Machine-learning estimates, not calculations

Formula  Case  Functional  Binding energy of the complex (neutral defects, energy cost of separating the pair) [eV]
anatase titanium(IV) oxide  Ta atom occupying a Ti lattice site complexed with a Hf atom occupying a Ti lattice site  ML-hybrid DFT (HSE06)  -0.05
zinc-blende ZnS  Ga atom occupying a S lattice site complexed with a B atom occupying a Zn lattice site  ML-hybrid DFT (HSE06)  3.07